Surrogate-model predictions

{"formula": "P6222 NbSi2(0001) on F-43m BeTe(100)", "xc": "ML-r²SCAN+rVV10", "remark": "this method failed a lab check: work of separation", "work of separation (WoS) [J m-2]": 1.63}
{"formula": "Rh(001) on B-ended HfB2(0001) (aluminium diboride structure)", "xc": "ML-r²SCAN+rVV10", "remark": "this method has passed no lab check, and failed one on pairs that react", "interfacial cleavage energy [J m-2]": 5.66}
{"formula": "rhombohedral NaScO₂(10-14) with a tetragonal Ni₃P(110) overlayer", "xc": "ML-r²SCAN+rVV10", "remark": "this method failed a lab check: work of separation", "work of separation (WoS) [J m-2]": 0.85}
{"formula": "Fm-3m YPo(100) on Pm-3n Nb3Au(110)", "xc": "ML-r²SCAN+rVV10", "work of separation (WoS) [J m-2]": 1.99}
{"formula": "hexagonal TlInS₂(0001) with a cubic Mo₃Si(111) overlayer", "xc": "ML-r²SCAN+rVV10", "remark": "this method failed a lab check: work of separation", "work of separation (WoS) [J m-2]": 0.98}
{"formula": "Pnnm FeAs2(101) on Fm-3m SrS(100)", "xc": "ML-r²SCAN+rVV10", "work of separation (WoS) [J m-2]": 0.76}
{"formula": "Pm-3m CoGa(110) on R-3m LaCuO2(01-12)", "xc": "ML-r²SCAN+rVV10", "remark": "this method failed a lab check: work of separation", "work of separation (WoS) [J m-2]": 1.04}
{"formula": "Fd-3m YPt2(111) on Pm-3m MgAu(100)", "xc": "ML-r²SCAN+rVV10", "work of separation (WoS) [J m-2]": 2.94}
{"formula": "tetragonal Tb₂O₂Te(101) with a rhombohedral NiS(11-20) overlayer", "xc": "ML-r²SCAN+rVV10", "remark": "this method failed a lab check: work of separation", "work of separation (WoS) [J m-2]": 1.09}
{"formula": "I4/mmm Na2HgO2(110) on R-3m RbPrSe2(10-14)", "xc": "ML-r²SCAN+rVV10", "work of separation (WoS) [J m-2]": 0.58}
{"formula": "hexagonal LaSeF(10-12) with a hexagonal WSe₂(0001) overlayer", "xc": "ML-r²SCAN+rVV10", "work of separation (WoS) [J m-2]": 0.39}
{"formula": "hexagonal Cd(10-11) with a bcc V(110) overlayer", "xc": "ML-r²SCAN+rVV10", "work of separation (WoS) [J m-2]": 2.8}
{"formula": "cubic HfRu(110) with a cubic Sc₃InN(111) overlayer", "xc": "ML-r²SCAN+rVV10", "work of separation (WoS) [J m-2]": 3.46}
{"formula": "C-terminated W₂C(110) (ζ-Fe2N type)–Ag(111) interface", "xc": "ML-r²SCAN+rVV10", "remark": "this method has passed no lab check, and failed one on pairs that react", "interfacial cleavage energy [J m-2]": 2.14}
{"formula": "CaCu5-type YCo₅(10-10) with a L10 MnPt(101) overlayer", "xc": "ML-r²SCAN+rVV10", "work of separation (WoS) [J m-2]": 3.7}
{"formula": "cubic ZrIr₃(100) with a monoclinic CuAl(10-1) overlayer", "xc": "ML-r²SCAN+rVV10", "work of separation (WoS) [J m-2]": 5.45}